Rough figures, taken from calculations and perturbed at random

{"compound": "rhombohedral LaAlO3", "space_group": "R-3c", "system": "Ca on La's site next to a vacancy of Al", "method": "approximate HSE06", "remark": "the host may rearrange around Ca_La–v_Al(+1); a lower state of Ca_La–v_Al(+1) may be missing; the host may rearrange around Ca_La–v_Al(0)", "transition level above valence band (+1/0) [eV]": 0.33}
{"compound": "wurtzite GaN", "space_group": "P63mc", "system": "Be on Ga's site", "method": "approximate HSE06", "transition level above valence band (0/-1) [eV]": 0}
{"compound": "ZrSiO4", "space_group": "I41/amd", "system": "vacancy of O next to a vacancy of Zr", "method": "approximate HSE06", "transition level above valence band (0/-2) [eV]": 1.79}
{"compound": "monoclinic HfO2", "space_group": "P21/c", "system": "W on Hf's site next to a vacancy of O", "method": "approximate HSE06", "transition level above valence band (+3/+2) [eV]": 3.1}
{"compound": "c-indium(III) oxide", "system": "Al_In-N_O", "method": "approximate HSE06", "transition level above valence band (+1/0) [eV]": 1.28}
{"compound": "sinoite (disilicon dinitride oxide)", "system": "P_Si-P_Si", "method": "approximate HSE06", "transition level above valence band (0/-2) [eV]": 5.43}
{"compound": "α-aluminum oxide", "system": "C_Al-Zn_Al", "method": "approximate HSE06", "transition level above valence band (+2/+1) [eV]": 0.41}
{"compound": "magnesium oxide (MgO)", "system": "B_Mg-Ti_Mg", "method": "approximate HSE06", "remark": "B_Mg–Ti_Mg(-2) has rearranged away from the named sites; the host may rearrange around B_Mg–Ti_Mg(-2); some electrons of B_Mg–Ti_Mg(-2) may be the host's own; B_Mg–Ti_Mg(-3) can rearrange into a lower defect; B_Mg–Ti_Mg(-3) has rearranged away from the named sites; the host may rearrange around B_Mg–Ti_Mg(-3); some electrons of B_Mg–Ti_Mg(-3) may be the host's own; B_Mg–Ti_Mg can rearrange into a lower defect", "transition level above valence band (-2/-3) [eV]": 6.02}
{"compound": "β-silicon nitride", "system": "C_Si-O_N", "method": "approximate HSE06", "transition level above valence band (+1/0) [eV]": 2.95}
{"compound": "rutile GeO2", "space_group": "P42/mnm", "system": "N on O's site next to N on O's site", "method": "approximate HSE06", "transition level above valence band (0/-1) [eV]": 2.65}
{"compound": "monoclinic zirconium dioxide", "space_group": "P21/c, No. 14", "system": "Mg_Zr-Mg_Zr", "method": "approximate HSE06", "transition level above valence band (-2/-4) [eV]": 2.73}
{"compound": "beta-gallium(III) oxide", "system": "Hf_Ga-N_O", "method": "approximate HSE06", "transition level above valence band (+1/0) [eV]": 1.55}
{"compound": "zinc-blende AlAs", "space_group": "F-43m", "system": "Si on Al's site next to Te on As's site", "method": "approximate HSE06", "transition level above valence band (+2/0) [eV]": 1.4}
{"compound": "tetragonal hafnium silicate (HfSiO4)", "space_group": "I41/amd, No. 141", "system": "Al_Si-Ti_Hf", "method": "approximate HSE06", "transition level above valence band (-1/-2) [eV]": 4.66}
{"compound": "aluminum nitride (AlN)", "system": "Ga_Al-Li_Al", "method": "approximate HSE06", "transition level above valence band (0/-1) [eV]": 0.94}
{"compound": "4H-silicon carbide", "space_group": "P63mc, No. 186", "system": "Si_C-Ti_Si", "method": "approximate HSE06", "transition level above valence band (+1/0) [eV]": 0.43}